crystal; space group; system; functional; remark; result
cubic SrHg(100)/orthorhombic PbCl2(001) stack; -; -; ML-r2SCAN+rVV10 with HSE06 band edges; this method failed a lab check; n-type SBH 0.5 eV
Na3Nb3TeO12; P1; -; ML-r2SCAN; -; electronic part of the relative permittivity at the r²SCAN level 4.5
Co2AuSn4(10-10) slab; #166; -; ML-r2SCAN; -; WF 4.4 eV
AlAsSb (Sb content 12.5%)/AlAsSb (Sb content 6.25%) interface on InP(001); -; -; ML-HSE06+SOC; this method failed a lab check; valence-band edge of AlAs0.875Sb0.125 above that of AlAs0.9375Sb0.0625 0.1 eV
nickel containing dissolved beryllium at 800 kelvin; -; -; ML-r2SCAN; -; GB segregation free energy -0.4 eV
CaTi4SnGe2O12; #59; at 300 K; ML-r2SCAN; -; monoisotopic lattice thermal conductivity 3.1 W m-1 K-1
Ca3Pd8Cu; #160; single Pd ↔ Ca site swap, charge: 0; ML-r2SCAN; -; energy cost of swapping two nearby atoms 1.5 eV
MgIn2SiN4; #121; migration of the indium vacancy, ion charge: 2, path: the easiest; ML-r2SCAN on a learned potential's paths; -; migration energy barrier 1.7 eV